# Values estimated by a neural network for materials that may not exist

With ML-HSE06 with spin-orbit coupling where it matters, averaged at 300 K, over all directions, we obtain for As<sub>4</sub>CdGa<sub>4</sub>S in Cm, monoclinic (carriers: both) a ⟨m<sub>h</sub>*⟩ (HSE06) of 0.39 m_0.
Calculations on MgSiO3 in P21 with ML-r2SCAN meta-GGA yield a hole mass of 7.2 m_0.